Machine-learning estimates, not calculations

a film of Ta₂B (101) on CoGe (100) was studied in surrogate r2SCAN+rVV10, where its work of separation equals 4.36 J m⁻².
Within surrogate r2SCAN+rVV10, a film of MgI₂ (0001) on Bi₂O₂Te (112) is found to have a work of separation of 0.22 J m⁻².